{"formula": "non-crystalline Ge23Sb11Te50S16", "xc": "ML-r2SCAN with HSE06's shift", "remark": "a learned potential made the glass; this method failed a lab check", "predicted optical band gap (Tauc) [eV]": 0.74}
{"formula": "non-crystalline Hf0.74Sr0.26O1.468N0.181", "xc": "ML-r2SCAN with HSE06's shift", "remark": "a learned potential made the glass; this method failed a lab check", "predicted optical band gap (Tauc) [eV]": 4.32}
{"formula": "non-crystalline (SiO2)0.718(Al2O3)0.231(Nb2O5)0.051", "xc": "ML-r2SCAN with HSE06's shift", "remark": "a learned potential made the glass; this method failed a lab check", "predicted optical band gap (Tauc) [eV]": 4.78}
{"formula": "non-crystalline (ZrO2)0.506(Li2O)0.176(HfO2)0.318", "xc": "ML-r2SCAN with HSE06's shift", "remark": "a learned potential made the glass; this method failed a lab check", "predicted optical band gap (Tauc) [eV]": 5.30}
{"formula": "non-crystalline (HfO2)0.947(Ta2O5)0.026(Al2O3)0.026", "xc": "ML-r2SCAN with HSE06's shift", "remark": "a learned potential made the glass; this method failed a lab check", "predicted optical band gap (Tauc) [eV]": 5.27}
{"formula": "non-crystalline (HfO2)0.592(Ga2O3)0.289(La2O3)0.12", "xc": "ML-r2SCAN with HSE06's shift", "remark": "a learned potential made the glass; this method failed a lab check", "predicted optical band gap (Tauc) [eV]": 5.08}
{"formula": "non-crystalline (TiO2)0.765(La2O3)0.148(Al2O3)0.086", "xc": "ML-r2SCAN with HSE06's shift", "remark": "a learned potential made the glass; this method failed a lab check", "predicted optical band gap (Tauc) [eV]": 4.29}
{"formula": "amorphous As29In6Se65", "xc": "ML-r2SCAN with HSE06's shift", "remark": "a learned potential made the glass; this method failed a lab check", "predicted optical band gap (Tauc) [eV]": 1.52}
{"formula": "non-crystalline Sn46Sb16Te15Se23", "xc": "ML-r2SCAN with HSE06's shift", "remark": "a learned potential made the glass; this method failed a lab check", "predicted optical band gap (Tauc) [eV]": 0.30}
{"formula": "non-crystalline (SiO2)0.76(BaO)0.16(GeO2)0.08", "xc": "ML-r2SCAN with HSE06's shift", "remark": "a learned potential made the glass; this method failed a lab check", "predicted optical band gap (Tauc) [eV]": 6.11}
{"formula": "amorphous Si60Ti28P12 oxynitride with 32% N", "xc": "ML-r2SCAN with HSE06's shift", "remark": "a learned potential made the glass; this method failed a lab check", "predicted optical band gap (Tauc) [eV]": 3.60}
{"formula": "amorphous B67Al25Sr8 oxide", "xc": "ML-r2SCAN with HSE06's shift", "remark": "a learned potential made the glass; this method failed a lab check", "predicted optical band gap (Tauc) [eV]": 7.15}
{"formula": "non-crystalline Ge23Si11Te66", "xc": "ML-r2SCAN with HSE06's shift", "remark": "a learned potential made the glass; this method failed a lab check", "predicted optical band gap (Tauc) [eV]": 0.64}
{"formula": "non-crystalline (BaO)0.52(TeO2)0.38(TiO2)0.1", "xc": "ML-r2SCAN with HSE06's shift", "remark": "a learned potential made the glass; this method failed a lab check", "predicted optical band gap (Tauc) [eV]": 3.92}
{"formula": "non-crystalline Sc0.97Al0.03O0.488N0.674", "xc": "ML-r2SCAN with HSE06's shift", "remark": "a learned potential made the glass; this method failed a lab check", "predicted optical band gap (Tauc) [eV]": 3.14}
{"formula": "non-crystalline (SiO2)0.77(ZnO)0.14(ZrO2)0.09", "xc": "ML-r2SCAN with HSE06's shift", "remark": "a learned potential made the glass; this method failed a lab check", "predicted optical band gap (Tauc) [eV]": 5.86}
{"formula": "non-crystalline (Al2O3)0.606(La2O3)0.229(SiO2)0.165", "xc": "ML-r2SCAN with HSE06's shift", "remark": "a learned potential made the glass; this method failed a lab check", "predicted optical band gap (Tauc) [eV]": 6.22}
{"formula": "amorphous Si94Ca6 oxynitride with 28% N", "xc": "ML-r2SCAN with HSE06's shift", "remark": "a learned potential made the glass; this method failed a lab check", "predicted optical band gap (Tauc) [eV]": 5.53}
{"formula": "non-crystalline (P2O5)0.78(Y2O3)0.22", "xc": "ML-r2SCAN with HSE06's shift", "remark": "a learned potential made the glass; this method failed a lab check", "predicted optical band gap (Tauc) [eV]": 7.23}
{"formula": "non-crystalline (TeO2)0.67(ZnO)0.28(TiO2)0.05", "xc": "ML-r2SCAN with HSE06's shift", "remark": "a learned potential made the glass; this method failed a lab check", "predicted optical band gap (Tauc) [eV]": 3.71}
{"formula": "non-crystalline (GeO2)0.599(Nb2O5)0.138(PbO)0.204(La2O3)0.06", "xc": "ML-r2SCAN with HSE06's shift", "remark": "a learned potential made the glass; this method failed a lab check", "predicted optical band gap (Tauc) [eV]": 4.32}
{"formula": "non-crystalline Ge20Te10Se70 (at.%)", "xc": "ML-r2SCAN with HSE06's shift", "remark": "a learned potential made the glass; this method failed a lab check", "predicted optical band gap (Tauc) [eV]": 1.50}
{"formula": "amorphous Al45Ca34B21 oxide", "xc": "ML-r2SCAN with HSE06's shift", "remark": "a learned potential made the glass; this method failed a lab check", "predicted optical band gap (Tauc) [eV]": 5.85}
{"formula": "non-crystalline (Al2O3)0.574(Ta2O5)0.278(ZrO2)0.148", "xc": "ML-r2SCAN with HSE06's shift", "remark": "a learned potential made the glass; this method failed a lab check", "predicted optical band gap (Tauc) [eV]": 4.99}
{"formula": "non-crystalline (Al2O3)0.657(B2O3)0.111(P2O5)0.083(ZrO2)0.148", "xc": "ML-r2SCAN with HSE06's shift", "remark": "a learned potential made the glass; this method failed a lab check", "predicted optical band gap (Tauc) [eV]": 5.77}
{"formula": "non-crystalline Si0.78B0.15Ca0.07O0.87N0.657", "xc": "ML-r2SCAN with HSE06's shift", "remark": "a learned potential made the glass; this method failed a lab check", "predicted optical band gap (Tauc) [eV]": 5.20}
{"formula": "non-crystalline (HfO2)0.92(WO3)0.08", "xc": "ML-r2SCAN with HSE06's shift", "remark": "a learned potential made the glass; this method failed a lab check", "predicted optical band gap (Tauc) [eV]": 4.39}
{"formula": "amorphous Hf37Y26La24Si13 oxide", "xc": "ML-r2SCAN with HSE06's shift", "remark": "a learned potential made the glass; this method failed a lab check", "predicted optical band gap (Tauc) [eV]": 5.62}
{"formula": "amorphous La₀.₅₄Bi₀.₂₅Hf₀.₂₁O₁.₆", "xc": "ML-r2SCAN with HSE06's shift", "remark": "a learned potential made the glass; this method failed a lab check", "predicted optical band gap (Tauc) [eV]": 3.66}
{"formula": "non-crystalline La0.92Al0.08O0.93N0.38", "xc": "ML-r2SCAN with HSE06's shift", "remark": "a learned potential made the glass; this method failed a lab check", "predicted optical band gap (Tauc) [eV]": 2.96}
{"formula": "non-crystalline (Al2O3)0.7(Bi2O3)0.3", "xc": "ML-r2SCAN with HSE06's shift", "remark": "a learned potential made the glass; this method failed a lab check", "predicted optical band gap (Tauc) [eV]": 3.97}
{"formula": "amorphous Si43Ge39Y18 oxide", "xc": "ML-r2SCAN with HSE06's shift", "remark": "a learned potential made the glass; this method failed a lab check", "predicted optical band gap (Tauc) [eV]": 5.47}